Compound; Space group; Method; Optical anisotropy Δn
BaBe2Ge2O7; Pmn21, orthorhombic; ML-r²SCAN, of the electrons alone, at long wavelengths; 0.023
SrTi(PO4)2; C2/m, monoclinic; ML-HSE06; 0.074
AlGaCu4Si2S9; P21/c, monoclinic; ML-r²SCAN; 0.060
SrAl12O19; P63mc, hexagonal; ML-HSE06; 0.007
Ba6TeS5; C2/m; ML-r²SCAN and r²SCAN+rVV10; 0.004
BaCuMgSi2O7; P21, monoclinic; ML-HSE06; 0.049
Pb7GeTe8; Fm-3m, cubic; ML-r²SCAN; 0.000
Sr12Hf6Zr5TiO36; P4/mmm, tetragonal; ML-r²SCAN, of the electrons alone, at long wavelengths; 0.008
Ti3Nb4Fe20O46; Cmc21, orthorhombic; ML-HSE06; 0.065
HgCd2F6; P3112, trigonal; ML-r²SCAN and r²SCAN+rVV10; 0.014
Ag4P3S4; P-1, triclinic; ML-r²SCAN; 0.240
SrNbAlAs2O10; P312, trigonal; ML-HSE06; 0.150
Tl2PdP2O7; C2/c, monoclinic; ML-r²SCAN; 0.097
Ra7Mn4O15; P21/c, monoclinic; ML-r²SCAN+U and HSE06; 0.107
Na2PbO3; Cmc21; ML-HSE06; 0.195
ScSbS3; Pnma; ML-HSE06; 0.282
TiReO4; Cmcm; ML-r²SCAN+U and HSE06; 0.304
Cr4OF11; C2, monoclinic; ML-r²SCAN+U and HSE06; 0.242
PdNbO3; C2/m, monoclinic; ML-HSE06, of the electrons alone, at long wavelengths; 0.349
Ca2Mg2TeSeS2; C2/c, monoclinic; ML-HSE06; 0.040
BaCoAs4P2O13; P21/c, monoclinic; ML-HSE06; 0.057
Ba2Al2Te5; Pbca, orthorhombic; ML-HSE06; 0.058
MgP; P-4m2; ML-HSE06; 0.225
fresnoite-type Tl2V3O8; -; ML-HSE06; 0.097
ScMoO4Cl; Pmm2, orthorhombic; ML-HSE06; 0.080
ZnCrGe(VO4)3; R3c, rhombohedral; ML-HSE06; 0.042
RhTeCl; C2/m, monoclinic; ML-HSE06; 0.843
Al2Hf5O13; P63mc, hexagonal; ML-r²SCANh, of the electrons alone, at long wavelengths; 0.047
Ca2UO5; C2/m; ML-r²SCAN+U, of the electrons alone, at long wavelengths; 0.136
LiMgMoN3; Cc, monoclinic; ML-r²SCAN; 0.260
SrMo3O6(AsO4)2; P21/m, monoclinic; ML-r²SCAN+U and HSE06; 0.211
BaSc2F8; C2/m; ML-HSE06; 0.034